Within ML-r²SCAN+rVV10, MoO2(010) covered by Ir(001) (remark: this method failed a lab check) is found to have an interfacial work of separation of 2.3 J/m2.

Within ML-r²SCAN+rVV10, β-silicon nitride-structured Si3N4(10−10) covered by AgMg(110) (remark: this method failed a lab check) is found to have an interfacial work of separation of 2.0 J/m2.